Predictions of a model fitted to DFT for real and hypothetical materials.

In₀.₆₈₇₅Ga₀.₃₁₂₅As₀.₂₅P₀.₇₅/InP₀.₈₁₂₅As₀.₁₈₇₅ interface, pseudomorphic on GaSb(001) | ML-HSE06 + spin-orbit coupling (remark: this method failed a lab check) | electron barrier from the first layer into the second 0.02 eV
Ga₀.₃₇₅Al₀.₆₂₅N/Ga₀.₉₃₇₅In₀.₀₆₂₅N interface, pseudomorphic on GaN(0001) | ML-HSE06 + spin-orbit coupling (remark: this method failed a lab check) | electron barrier from the first layer into the second -0.92 eV
AlAs0.875P0.125/GaAs0.9375P0.0625 on InP(001) | ML-HSE06 + spin-orbit coupling (remark: this method failed a lab check) | electron barrier from the first layer into the second -0.27 eV
Ga₀.₉₃₇₅In₀.₀₆₂₅P/Al₀.₅₆₂₅Ga₀.₄₃₇₅As₀.₄₃₇₅P₀.₅₆₂₅ interface, pseudomorphic on InP(001) | ML-HSE06 + spin-orbit coupling (remark: this method failed a lab check) | electron barrier from the first layer into the second 0.10 eV